Machine-learning estimates, not calculations

Crystal, Theory, Remark, W_sep [J m-2]
dititanium nitride (110) grown on magnesium fluoride (100), surrogate r2SCAN+rVV10, this method failed a lab check: work of separation, 1.14
HfRu(110) grown on cadmium uranate (010), surrogate r2SCAN+rVV10, this method failed a lab check: work of separation, 2.49
gold(111) grown on LaCuO3(10-14), surrogate r2SCAN+rVV10, -, 1.29
thorium(110) grown on Ta2Se3(10-1), surrogate r2SCAN+rVV10, -, 1.79
Im-3m Na(100) on P63/m Si3N4(11-20), surrogate r2SCAN+rVV10, this method failed a lab check: work of separation, 2.26
Ba3SnO(100) grown on titanium(0001), surrogate r2SCAN+rVV10, -, 1.96
praseodymium dihydride (111) grown on titanium ditelluride (0001), surrogate r2SCAN+rVV10, -, 1.28
ruthenium(0001) grown on chromium aluminum carbide (0001), surrogate r2SCAN+rVV10, -, 5.97
Fd-3m SrPd2(110) on Pm-3m TiTc(110), surrogate r2SCAN+rVV10, -, 3.15
Pt(111) on B-ended TaB2(0001) (aluminium diboride structure), surrogate r2SCAN+rVV10, "this method has passed no lab check, and failed one on pairs that react", 3.69
P42/mnm SnO2(101) on P42/mnm Bi2MgO6(101), surrogate r2SCAN+rVV10, -, 1.89
P4/nmm InBi(102) on Pm-3m Pd3Sn(111), surrogate r2SCAN+rVV10, -, 1.65
lead selenide (100) grown on barium zirconate (110), surrogate r2SCAN+rVV10, -, 0.86
iron platinum (101) grown on indium monoselenide (0001) [P-6m2], surrogate r2SCAN+rVV10, this method failed a lab check: work of separation, 0.7
cobalt(0001)–aluminium diboride-type yttrium diboride (10−11) interface, surrogate r2SCAN+rVV10, "this method has passed no lab check, and failed one on pairs that react", 3.29
P63/mmc Ti3Al(10-10) on C2/m Sr2Ru3O10(10-1), surrogate r2SCAN+rVV10, -, 6.73